Estimates, from a fitted model

For each compound: ML-estimated lattice contribution to the thermal conductivity [W/m·K]; ML-estimated total thermal conductivity [W/(m K)]
S₀.₈₅Se₀.₁₅ | 2.26, 1.6
NiAl₂Eu₅Sb₇ | 1.19, 1.5
NaMgP | 2.90, 4.5
Co₂GaGe | 6.6, 18
K₂TeSe₄ | 0.78, 0.71
Bi₂Zn₂Eu | 1.92, 2.3
LaH2C2S6 | 1.02, 1.4
Sb6RuAu | 1.15, 1.4
SmSiAu | 5.3, 10
Nb0.85CoSb0.6P0.4 | 5.6, 6.5
Im-3 La0.94Mn1.2Fe2.8Sb12.07 | 1.37, 1.5
Al₄HgSb₄Te | 3.18, 3.3
RuGe0.19P2Te0.81 | 6.0, 5.8
Bi₂ISe | 0.72, 0.62
SbTe3P | 0.57, 0.73
GeO | 8.4, 6.4
GeSbTe3 | 0.75, 0.69
BaN₈ | 1.77, 2.3
Im-3 Ba0.564Eu0.376Ru4Sb12.08 | 1.79, 2.1
ordered K₁.₅Li₁.₅As | 1.51, 2.2
RhGeS | 15.0, 12
Fm3̄m Li₂CsSb | 1.05, 1.6
Cu₃Sb₀.₉₈Ge₀.₀₂Se₄ | 2.93, 2.9
In₂Ba₃P₄ | 1.45, 1.5
Co₄HoN₁₂ | 13.0, 9
CuIn₀.₆₃Al₀.₃₇Te₂ | 3.90, 2.6
EuMgAs | 3.01, 2.6
DyPt₄Ti₅ | 4.97, 11
Cd₆Eu₁₁As₁₂ | 0.98, 1.3
Ta₀.₈₁CoSb₀.₉₈As₀.₀₂ | 3.05, 3.9
InGeBi₃Te₇ | 0.454, 0.55
CoSi0.82Ge0.18 | 6.6, 4.4